Machine-learning estimates, not calculations

compound	method	remark	interfacial work of separation [J/m2]
PtCoO2(01-12) (R-3m)/CdSnP2(100) (I-42d)	ML-estimated r²SCAN+rVV10	this method failed a lab check: work of separation	1.3
TaB(010) (Cmcm)/YInO3(10-10) (P63cm)	ML-estimated r²SCAN+rVV10	this method failed a lab check: work of separation	3.5
Im-3m W(110) on Pnma TiSi(210)	ML-estimated r²SCAN+rVV10	-	4.2
V2AlC(0001) (P63/mmc)/Cr(110) (Im-3m)	ML-estimated r²SCAN+rVV10	-	4.8
CsPbBr3(010) (Pnma)/KDyS2(10-14) (R-3m)	ML-estimated r²SCAN+rVV10	-	0.6
Ti3InN(111) (Pm-3m)/GeSe(100) (Pnma)	ML-estimated r²SCAN+rVV10	this method failed a lab check: work of separation	1.9
Os(0001) (P63/mmc)/W(111) (Pm-3n)	ML-estimated r²SCAN+rVV10	-	6
F-43m SiGe(110) on R-3m Ba3V2O8(01-12)	ML-estimated r²SCAN+rVV10	-	0.9
I-43d Y2C3(100) on Pm-3m RuAl(100)	ML-estimated r²SCAN+rVV10	-	3.6
YPd3(110) (Pm-3m)/Ti5Al2C3(0001) (R-3m)	ML-estimated r²SCAN+rVV10	-	4.3
NiSb2(101) (Pnnm)/Ni5Ge3(100) (C2)	ML-estimated r²SCAN+rVV10	-	2.4
CrO2(110) (P42/mnm)/NbAs(103) (I41md)	ML-estimated r²SCAN+rVV10	-	1.5
Fm-3m La(111) on R-3m RbTbS2(10-14)	ML-estimated r²SCAN+rVV10	this method failed a lab check: work of separation	1.2
ScAl3(100) (Pm-3m)/SrSnO3(010) (Pnma)	ML-estimated r²SCAN+rVV10	this method failed a lab check: work of separation	2.8
Al3Sc(111)/olivine-structured BeAl2O4(101)	ML-estimated r²SCAN+rVV10	this method failed a lab check: a work of adhesion's change between two substrates	1.4
BaPd(010) (Cmcm)/Ca3BN3(110) (P4/mmm)	ML-estimated r²SCAN+rVV10	this method failed a lab check: work of separation	0.8
Sr2NI(0001) (R-3m)/Sr2PdO3(001) (Immm)	ML-estimated r²SCAN+rVV10	-	0.3
Mg3NF3(100) (Pm-3m)/Cs2HgO2(001) (I4/mmm)	ML-estimated r²SCAN+rVV10	-	1.5
SrWO4(001) (I41/a)/Rb2Se3(010) (Cmc21)	ML-estimated r²SCAN+rVV10	-	0.4
Ga(100) (Cmce)/Hf5Si3(0001) (P63/mcm)	ML-estimated r²SCAN+rVV10	-	3.5
ScS(100) (Fm-3m)/Ge4As2Te7(0001) (R-3m)	ML-estimated r²SCAN+rVV10	this method failed a lab check: work of separation	0.8
InTe(100) (Fm-3m)/Ti4O5(001) (I4/m)	ML-estimated r²SCAN+rVV10	-	1
Fe(110)/zircon-structured ScPO4(100)	ML-estimated r²SCAN+rVV10	this method failed a lab check: a work of adhesion's change between two substrates	1
Ir(100) (Fm-3m)/ZrTe(10-10) (P-6m2)	ML-estimated r²SCAN+rVV10	-	2.4
Ni3S2(10-11) (R32)/Ba4As2O(001) (I4/mmm)	ML-estimated r²SCAN+rVV10	this method failed a lab check: work of separation	0.9
Tc(10-11) (P63/mmc)/ZnSnF6(01-12) (R-3)	ML-estimated r²SCAN+rVV10	this method failed a lab check: work of separation	0.9
NbGa3(001) (I4/mmm)/LiRhO2(10-14) (R-3m)	ML-estimated r²SCAN+rVV10	this method failed a lab check: work of separation	2.2
AuBr(001) (P42/ncm)/GeO2(101) (P42/mnm)	ML-estimated r²SCAN+rVV10	-	0.2
Ni(111) (Fm-3m)/W(111) (Pm-3n)	ML-estimated r²SCAN+rVV10	-	4.9
ScPt(110) (Pm-3m)/Nd2O2Se(01-11) (P-3m1)	ML-estimated r²SCAN+rVV10	this method failed a lab check: work of separation	1.2
Nb3Au(110) (Pm-3n)/ScAl3(110) (Pm-3m)	ML-estimated r²SCAN+rVV10	-	3.6
Fd-3m MgSc2S4(110) on P-3m1 Mg3Nb6O11(11-20)	ML-estimated r²SCAN+rVV10	-	2.1